# Estimates from a network trained on simulations for real and hypothetical materials (not first-principles results)

When TaCoB3 in Cmcm is calculated with ML-DFT (r2SCAN), the solar absorptance of an opaque sample is 42.7 %.
We ran ML-DFT (r2SCAN) on monoclinic Zr₂TiAs in P2₁/m and found that its Young's modulus of elasticity is 166 GPa.
When tetragonal FeCoZn₂ in I4/mmm is calculated with ML-DFT (r2SCAN), the mean-field ordering temperature is 1094 K.
When monoclinic Ca₈Ir₂Pd in Cm is calculated with ML-DFT (r2SCAN), the elastic tensor component C33 is 51 GPa.